Estimates from a network trained on simulations for known or invented materials

We ran ML-r²SCAN+rVV10 on bilayer Nb2PdSe6 (remark: this method failed a lab check) and found that its interlayer separation energy is 0.355 J/m2.
When a bilayer of Ta2PtSe6 is calculated with ML-r²SCAN+rVV10 (remark: this method failed a lab check), the interlayer separation energy is 0.343 J/m2.
When a bilayer of MnNiSe4 is calculated with ML-r²SCAN+rVV10 (remark: this method failed a lab check), the interlayer separation energy is 0.410 J/m2.
When bilayer SnBi2Te4 is calculated with ML-r²SCAN+rVV10 (remark: this method failed a lab check), the interlayer separation energy is 0.310 J/m2.
When bilayer Bi2SeS2 is calculated with ML-r²SCAN+rVV10 (remark: this method failed a lab check), the interlayer separation energy is 0.273 J/m2.
We ran ML-r²SCAN+rVV10 on a bilayer of NiAl2S4 (remark: this method failed a lab check) and found that its interlayer separation energy is 0.273 J/m2.
We ran ML-r²SCAN+rVV10 on bilayer BiOI (remark: this method failed a lab check) and found that its interlayer separation energy is 0.270 J/m2.
When bilayer V2S2O7As2 is calculated with ML-r²SCAN+rVV10 (remark: this method failed a lab check), the interlayer separation energy is 0.324 J/m2.